Compound  Space group  Functional  Result
VMoFe2  P4/mmm  ML-r2SCAN  plasma frequency 4.88 eV
Al₅La₆Mg  Cmmm, No. 65  ML-r2SCAN  plasma frequency 2.50 eV
Ca₃Dy₂LaMg₃Zn₃  Amm2, No. 38  ML-r2SCAN  plasma frequency 2.57 eV
Ca₃Ir₂Sr₄  C2/m, No. 12  ML-r2SCAN  plasma frequency 2.22 eV
Gd₅N₄Sb  Immm, No. 71  ML-r2SCAN  plasma frequency 1.80 eV
InRu₅Sc₅  C2/m, No. 12  ML-r²SCAN+rVV10, from the Fermi surface  mean plasma frequency 3.24 eV
CuGe₆Ni₃  I4/mmm, No. 139  ML-r2SCAN  plasma frequency 5.12 eV
ZrCuZn  P-62m  ML-r2SCAN  plasma frequency 3.14 eV
FeIr₂Zn  C2/m, No. 12  ML-r2SCAN  plasma frequency 4.91 eV
Ca3Zn5  Cmcm  ML-r2SCAN  plasma frequency 3.80 eV
Zn₂Zr₃  P4/mmm, No. 123  ML-r2SCAN  plasma frequency 2.97 eV
CoIrSi  P4/nmm, No. 129  ML-r2SCAN  plasma frequency 3.44 eV
Y3Au3Ga2  Cmcm  ML-r2SCAN  plasma frequency 3.20 eV
Ga₃HfRh₄  P4/mmm, No. 123  ML-r2SCAN  plasma frequency 4.03 eV
CrGe2  P6/mmm  ML-r2SCAN  plasma frequency 3.84 eV
Mo₂V₉  C2/m, No. 12  ML-r2SCAN  plasma frequency 4.91 eV
NiSe₅Te₂  C222₁, No. 20  ML-r²SCAN+rVV10  plasma frequency 1.34 eV
Ir₂₅La₂Nb₃V₂₀  P4/mmm, No. 123  ML-r2SCAN  plasma frequency 3.41 eV
Br₃RuSr  P2/m, No. 10  ML-r2SCAN  plasma frequency 1.23 eV
Co₆In₇Ni₄Sc₅  P6/mmm, No. 191  ML-r2SCAN  plasma energy in r2SCAN 2.15 eV
CoLa₃Mg₉Mn₃Zn₁₆  P-3, No. 147  ML-r2SCAN  plasma frequency 2.51 eV
CeS₆Yb₃  P2₁/m, No. 11  ML-r²SCAN+rVV10  plasma frequency 0.41 eV
BiCrSbTiZn  P31m, No. 157  ML-r²SCAN, from the Fermi surface  mean plasma frequency 2.01 eV
Ag₆CuIn₃Sc₂Zn₂  P3, No. 143  ML-r2SCAN  plasma frequency 4.17 eV